These calculated values have been blurred a little, so none is exact.

Modelling Al substituting for Si complexed with a vacant C site in 4H-carborundum with approximate r2SCAN meta-GGA, one finds that the pair binding energy ((Al_Si-Va_C)^{+} formed from Al_Si^{-} + Va_C^{2+}, isolated defects minus complex) is 1.76 eV.
Next is N substituting for O complexed with Y substituting for Zr in zircon (ZrSiO4), where approximate r2SCAN meta-GGA puts the pair binding energy ((N_O-Y_Zr)^{0} formed from N_O^{+} + Y_Zr^{-}, isolated defects minus complex) at about 0.82 eV.
Density functional theory with approximate HSE06 hybrid DFT puts the pair binding energy ((Sr_La-H_i)^{+} formed from Sr_La^{0} + H_i^{+}, isolated defects minus complex) for Sr substituting for La complexed with interstitial H in rhombohedral perovskite lanthanum aluminum oxide at 0.19 eV.
For the pair binding energy (Fermi level at the valence band maximum, isolated defects minus complex) of a substitutional N dopant complexed with a substitutional N dopant in elemental silicon (Si), approximate HSE06 hybrid DFT yields about 1.9 eV.
We report the approximate PBE0 pair binding energy ((F_O-F_O)^{0} formed from F_O^{-} + F_O^{+}, isolated defects minus complex) for F substituting for O complexed with F substituting for O in wurtzite beryllia (P6_3mc) as 1.60 eV.
The value we adopt for the approximate HSE06 hybrid DFT pair binding energy (Fermi level in the middle of the gap, isolated defects minus complex) of interstitial H next to interstitial H in h-BN (P63/mmc) is 2.4 eV.
For Ga substituting for Al complexed with Mg substituting for Al in theta-aluminium oxide, approximate HSE06 hybrid DFT gives the pair binding energy ((Ga_Al-Mg_Al)^{+} formed from Ga_Al^{0} + Mg_Al^{+}, isolated defects minus complex) as about 0.05 eV.
[approximate r2SCAN meta-GGA] The pair binding energy ((Mg_Sc-Va_Sc)^{4-} formed from Mg_Sc^{-} + Va_Sc^{3-}, isolated defects minus complex) for Mg substituting for Sc complexed with a vacant Sc site in cubic scandium(III) oxide (remark: Mg_Sc–v_Sc(-4) may not be converged) is -0.48 eV.
For a system consisting of B on Si's site next to N on O's site in alpha-quartz SiO2 (P3221) (remark: B_Si–N_O(+2) has rearranged away from the named sites; the host may rearrange around B_Si–N_O(+2)), the approximate PBE0 pair binding energy ((B_Si-N_O)^{2+} formed from B_Si^{+} + N_O^{+}, isolated defects minus complex) is about 3.18 eV.
The approximate HSE06 hybrid DFT prediction for the pair binding energy (Fermi level at the conduction band minimum, isolated defects minus complex) of B substituting for Si complexed with P substituting for Si in α-quartz silicon dioxide (P3_221) (remark: the host may rearrange around B_Si–P_Si(-2)) is about -0.19 eV.
In approximate HSE06 hybrid DFT, the pair binding energy (Fermi level at the conduction band minimum, isolated defects minus complex) associated with a substitutional Al dopant complexed with a substitutional Sn dopant in elemental silicon (Si) is about 0.2 eV.
